Learned estimates of DFT results (not calculations):

Sr3Bi2O (space group Cmcm) / ML-r²SCAN+rVV10 / estimated energy band gap 0.00 eV
GaSb/In0.625Ga0.375As0.8125P0.1875 heterojunction on InP(001) / ML-HSE06 with spin–orbit coupling (remark: this method failed a lab check) / ΔEv (GaSb relative to In0.625Ga0.375As0.8125P0.1875) 0.89 eV
amorphous Ge27Sb16As4Se28Te25 / ML-DFT-HSE06 (remark: a learned potential made the glass) / estimated band gap Eg excluding band-tail states 1.51 eV
hexagonal GaSrSi (space group No. 194), Sr vacancy diffusion, path: the easiest / ML-r²SCAN on a learned potential's paths / migration energy ΔEm 1.76 eV